Learned estimates of DFT results (not calculations):

Crystal	Symmetry	Method	Estimated band gap [eV]
monoclinic KRbCuPZn4	#4	ML-HSE06 hybrid DFT	0.22
rhombohedral GePdF6	#148	ML-HSE06 hybrid DFT	4.35
rhombohedral Ba7Al(BO3)6	#148	ML-HSE06 hybrid DFT	0.00
monoclinic CaB2S4	#14	ML-HSE06 hybrid DFT	3.86